Estimates for ideal, clean interfaces

| crystal | theory | remark | result |
|---|---|---|---|
| Y(0001) on NaF(001) (rock salt structure) | surrogate r2SCAN+rVV10 | this method failed a lab check: a work of adhesion's change between two substrates | separation work 0.56 J m-2 |
| I4/m Ti4O5(100) on Pm-3m VTc(100) | surrogate r2SCAN+rVV10 | - | ideal work of separation (W_sep) 4.06 J m-2 |
| I41md TaP(001) on P6/mmm HfB2(11-20) | surrogate r2SCAN+rVV10 | - | ideal work of separation (W_sep) 5.35 J m-2 |
| Pa-3 RuTe2(100) on Cc Ga2Se3(010) | surrogate r2SCAN+rVV10 | - | ideal work of separation (W_sep) 0.68 J m-2 |
| hexagonal aluminum nitride (0001)A/cubic cuprous oxide (111) stack | surrogate r2SCAN+rVV10 | - | ideal work of separation (W_sep) 2.56 J m-2 |
| orthorhombic YGe(111)/tetragonal copper aluminum ditelluride (103) stack | surrogate r2SCAN+rVV10 | this method failed a lab check: work of separation | ideal work of separation (W_sep) 1.32 J m-2 |
| cubic cobalt monosilicide (111)/hexagonal cadmium(10-10) stack | surrogate r2SCAN+rVV10 | - | ideal work of separation (W_sep) 2.4 J m-2 |
| hexagonal nickel nitride (10-11)/orthorhombic barium metasilicate (001) stack | surrogate r2SCAN+rVV10 | this method failed a lab check: work of separation | ideal work of separation (W_sep) 1.37 J m-2 |
| tetragonal iridium oxide (110)/hexagonal strontium(0001) stack | surrogate r2SCAN+rVV10 | - | ideal work of separation (W_sep) 3.81 J m-2 |
| monoclinic zirconium triselenide (101)/monoclinic aluminum niobate (001) stack | surrogate r2SCAN+rVV10 | - | ideal work of separation (W_sep) 0.31 J m-2 |
| cubic zirconia(111)/cubic cesium hydride (100) stack | surrogate r2SCAN+rVV10 | - | ideal work of separation (W_sep) 0.32 J m-2 |
| tetragonal ditungsten boride (101)/orthorhombic Y4C5(110) stack | surrogate r2SCAN+rVV10 | - | ideal work of separation (W_sep) 3.14 J m-2 |
| rhombohedral Zr3O(0001)/monoclinic tantalum ditelluride (20-1) stack | surrogate r2SCAN+rVV10 | - | ideal work of separation (W_sep) 1.85 J m-2 |
| cubic Mo3Ge(100)/cubic RuGe(110) stack | surrogate r2SCAN+rVV10 | this method failed a lab check: work of separation | ideal work of separation (W_sep) 3.78 J m-2 |
| cubic MgPd(110)/tetragonal dimolybdenum nitride (001) stack | surrogate r2SCAN+rVV10 | - | ideal work of separation (W_sep) 2.63 J m-2 |
| tetragonal Zr2Ni(110)/rhombohedral Sr3P2O8(0001) stack | surrogate r2SCAN+rVV10 | this method failed a lab check: work of separation | ideal work of separation (W_sep) 1.52 J m-2 |